Estimates, from a fitted model

compound | ML-estimated elastic constant C44 [GPa]
P6CoIn2, 53
Pt3.33Al0.67, 82
Mn1.7Sn2.3, 44.2
Ni3.04Al0.748Sn0.132Ta0.08, 116
K0.96Rb0.04I, 3.61
Ca(HS)2, 8.6
Al0.1Sc0.9N, 162
GeB2Mo5, 163